A fitted model's guesses for known or invented materials.

Within ML-r2SCAN+rVV10 with HSE06 band edges, Pm-3m Fe4N(110) on F-43m ZnS(110), fit 3 (remark: this method failed a lab check) is found to have an electron barrier of 1.43 eV.
Pnma HfSi(110) on Pnma Sb2S3(100) was studied in ML-r2SCAN+rVV10 with HSE06 band edges (remark: this method failed a lab check), where its electron barrier equals 0.59 eV.
Within ML-r2SCAN+rVV10 with HSE06 band edges, hexagonal Al$_5$C$_3$N(0001) contacted by B2 ErMg(100) (remark: this method failed a lab check; 4f levels left out) is found to have an electron barrier of 0.32 eV.
P-3m1 ZrTe2(0001) on P42/nmc ZrO2(100), fit 2 was studied in ML-r2SCAN+rVV10 with HSE06 band edges (remark: this method failed a lab check), where its electron barrier equals 3.82 eV.
Within ML-r2SCAN+rVV10 with HSE06 band edges, rhombohedral Fe$_2$O$_3$(01$\bar{1}$2) contacted by cubic PrB$_6$(111) (remark: this method failed a lab check; 4f levels left out) is found to have an electron barrier of 1.08 eV.
P63/mcm Y5Si3(10-10) on I41/amd Mg2NF(001), fit 2 was studied in ML-r2SCAN+rVV10 with HSE06 band edges (remark: this method failed a lab check), where its electron barrier equals 1.11 eV.
Within ML-r2SCAN+rVV10 with HSE06 band edges, rock-salt LiI(100) contacted by antifluorite Ir$_2$P(111) (remark: this method failed a lab check) is found to have an electron barrier of 2.90 eV.
hexagonal Sc$_2$O$_2$S(0001) contacted by cubic Ir(100) was studied in ML-r2SCAN+rVV10 with HSE06 band edges (remark: this method failed a lab check), where its electron barrier equals 1.64 eV.